Surrogate-model predictions

polar orthorhombic HfO2 (Pca21), F_i-Li_i pair
functional: surrogate HSE06
charge-conserving binding energy for F_i(-1) + Li_i(+1) → F_i–Li_i(0): 0.55 eV

silicon, nearest-neighbour configuration of one Be atom in place of a host Si atom and one In atom in place of a host Si atom
functional: ML-predicted HSE06
binding energy (positive if they attract) (Fermi level at the conduction band's bottom): -0.58 eV

α-Al2O3 (R-3c), Cr at an interstitial site and Zn occupying one Al site on neighbouring sites
functional: ML-HSE06
binding energy (positive if they attract) (Zn_Al(-1) + Cr_i(+3) → Zn_Al–Cr_i(+2)): 1.82 eV

2H-MoS2 (P63/mmc), nearest-neighbor pair of Sc on the Mo site and a N atom occupying a S site
functional: ML-estimated HSE06
binding energy associated with N_S(0) + Sc_Mo(-1) → N_S–Sc_Mo(-1): 0.4 eV

wurtzite GaN (P63mc), 1NN complex of Mn occupying one Ga site with P on the Ga sublattice
functional: ML-HSE06
charge-neutral pair binding energy: 2.39 eV

hexagonal BN, Nb on B's site next to W on B's site
functional: ML-predicted HSE06
binding energy of the 0 complex: 1.41 eV

4H-SiC, phosphorus in place of one silicon atom beside aluminum replacing a carbon atom
functional: ML-predicted HSE06
binding energy (positive if they attract) (Al_C(0) + P_Si(+1) → Al_C–P_Si(+1)): 0.94 eV

β-Ga2O3, La-on-Ga substitution immediately neighbouring the Ga_i defect
functional: ML-predicted HSE06
binding energy in the neutral charge state: 0.27 eV

diamond, nearest-neighbor pair of interstitial oxygen and aluminum replacing a carbon atom
functional: ML-estimated HSE06
binding energy (positive if they attract) (between neutral defects): 2.07 eV